ML estimates for materials that may not exist (not simulated directly)

Calculations on interstitial P diffusion in niobium phosphide [I4_1md, No. 109] (path: the easiest) with ML-r2SCAN on a learned potential's paths yield a migration barrier of 1.15 eV.

Calculations on vacancy-mediated Ba self-diffusion in Ba1 O6 Pt2 Sr1 [Pmmn, No. 59] (ion charge: 2, path: the easiest) with ML-r2SCAN on a learned potential's paths yield a migration barrier of 2.01 eV.

With ML-r2SCAN+rVV10 on a learned potential's paths, we obtain for vacancy-mediated Ca self-diffusion in Ca1 P2 Pb2 [P2_1/m, No. 11] (ion charge: 2, path: the easiest) a migration barrier of 1.31 eV.

Calculations on interstitial S diffusion in Ba2 S4 Zr1 [I4/mmm, No. 139] (path: the easiest) with ML-HSE06 on a learned potential's paths yield a migration barrier of 0.51 eV.

Calculations on vacancy-mediated Gd self-diffusion in Gd4 Hf2 Ni1 O12 [P1, No. 1] (ion charge: 2, path: the easiest) with ML-HSE06 on a learned potential's paths yield a migration barrier of 2.61 eV.

Calculations on Cs migration by the interstitial mechanism in Cs3AsTe3 [P21/m] (charge: 3, path: the easiest) with ML-r2SCAN+rVV10 on a learned potential's paths yield a migration barrier of 0.21 eV.

Calculations on vacancy-mediated Ba self-diffusion in Ba2 Ge1 [Fm-3m, No. 225] (ion charge: 2, path: the easiest) with ML-r2SCAN on a learned potential's paths yield a migration barrier of 0.46 eV.

With ML-r2SCAN+rVV10 on a learned potential's paths, we obtain for vacancy-mediated Na self-diffusion in sodium trisulfide [Cmc2_1, No. 36] (ion charge: 1, path: the easiest) a migration barrier of 0.33 eV.

With ML-HSE06 on a learned potential's paths, we obtain for vacancy-mediated F self-diffusion in Ca1 F6 P1 [R-3, No. 148] (ion charge: -1, path: the easiest) a migration barrier of 0.37 eV.

With ML-r2SCAN on a learned potential's paths, we obtain for vacancy-mediated Au self-diffusion in Au1 Pd1 [C2/m, No. 12] (path: the easiest) a migration barrier of 0.86 eV.

Calculations on interstitial Y diffusion in Cu2 O5 Y2 [Pna2_1, No. 33] (ion charge: 2, path: the easiest) with ML-r2SCAN on a learned potential's paths yield a migration barrier of 1.74 eV.

Calculations on vacancy-mediated Ca self-diffusion in columbite calcium metaniobate (ion charge: 2, path: the easiest) with ML-HSE06 on a learned potential's paths yield a migration barrier of 1.55 eV.

With ML-r2SCAN on a learned potential's paths, we obtain for interstitial Na diffusion in Mg1 N4 Na2 O12 [P2_1/c, No. 14] (ion charge: 1, path: the easiest) a migration barrier of 0.46 eV.

Calculations on Zn migration by the interstitial mechanism in La2Zn2O5 [Cc] (charge: 2, path: the easiest) with ML-r2SCAN+rVV10 on a learned potential's paths yield a migration barrier of 0.52 eV.

With ML-HSE06 on a learned potential's paths, we obtain for Na migration by the vacancy mechanism in Na6ZrO8 [P3] (charge: 1, path: the easiest) a migration barrier of 0.44 eV.

Calculations on interstitial C diffusion in C8 Ta1 Ti7 [Fm-3m, No. 225] (path: the easiest) with ML-r2SCAN on a learned potential's paths yield a migration barrier of 0.50 eV.

Calculations on vacancy-mediated Cu self-diffusion in Cu3 Rb4 S16 Ta1 Tc6 Te1 [R3m, No. 160] (ion charge: 1, path: the easiest) with ML-HSE06 on a learned potential's paths yield a migration barrier of 0.92 eV.

Calculations on vacancy-mediated O self-diffusion in strontium zirconate [Pm-3m, No. 221] (ion charge: -2, path: the easiest) with ML-r2SCAN on a learned potential's paths yield a migration barrier of 0.49 eV.

Calculations on vacancy-mediated Si self-diffusion in As4 Co2 Sb4 Si1 Zn6 [Pccm, No. 49] (path: the easiest) with ML-r2SCAN+rVV10 on a learned potential's paths yield a migration barrier of 1.89 eV.

With ML-HSE06 on a learned potential's paths, we obtain for vacancy-mediated Bi self-diffusion in Bi2 Ca2 O2 Se3 [C2/m, No. 12] (ion charge: 2, path: the easiest) a migration barrier of 1.05 eV.

Calculations on vacancy-mediated Ge self-diffusion in Ba2 Ga2 Ge1 [C2/m, No. 12] (path: the easiest) with ML-r2SCAN on a learned potential's paths yield a migration barrier of 1.48 eV.

With ML-r2SCAN on a learned potential's paths, we obtain for interstitial Sc diffusion in O6 Sc3 Y1 [Ia-3, No. 206] (ion charge: 3, path: the easiest) a migration barrier of 1.60 eV.

With ML-r2SCAN on a learned potential's paths, we obtain for interstitial Sr diffusion in O21 Sb6 Sr2 Te2 [C2/m, No. 12] (ion charge: 2, path: the easiest) a migration barrier of 2.62 eV.

Calculations on vacancy-mediated O self-diffusion in strontium lutetium oxide [Pnma, No. 62] (ion charge: -2, path: the easiest) with ML-HSE06 on a learned potential's paths yield a migration barrier of 0.73 eV.

With ML-r2SCAN on a learned potential's paths, we obtain for interstitial Be diffusion in Be1 C2 Ti3 [P6_3/mmc, No. 194] (path: the easiest) a migration barrier of 0.52 eV.

Calculations on vacancy-mediated Al self-diffusion in Al11 Fe2 Ni2 [C2/c, No. 15] (path: the easiest) with ML-r2SCAN on a learned potential's paths yield a migration barrier of 0.52 eV.

Calculations on interstitial Li diffusion in Bi1 Li1 Sr1 Te3 [Cmcm, No. 63] (ion charge: 1, path: the easiest) with ML-HSE06 on a learned potential's paths yield a migration barrier of 0.35 eV.

With ML-HSE06 on a learned potential's paths, we obtain for vacancy-mediated F self-diffusion in Ba1 Cr1 F8 In2 [P-1, No. 2] (ion charge: -1, path: the easiest) a migration barrier of 0.21 eV.

With ML-r2SCAN on a learned potential's paths, we obtain for interstitial F diffusion in Ca1 F12 Sn3 [C2/m, No. 12] (ion charge: -1, path: the easiest) a migration barrier of 0.52 eV.

Calculations on vacancy-mediated Sr self-diffusion in B2 Ga2 O7 Sr1 [R-3c, No. 167] (ion charge: 2, path: the easiest) with ML-HSE06 on a learned potential's paths yield a migration barrier of 3.11 eV.

With ML-r2SCAN on a learned potential's paths, we obtain for Al migration by the interstitial mechanism in GaAlSb2 [P-4m2] (charge: 3, path: the easiest) a migration barrier of 0.69 eV.

Calculations on vacancy-mediated Zn self-diffusion in zinc germanium phosphide [I-42d, No. 122] (ion charge: 2, path: the easiest) with ML-r2SCAN on a learned potential's paths yield a migration barrier of 1.55 eV.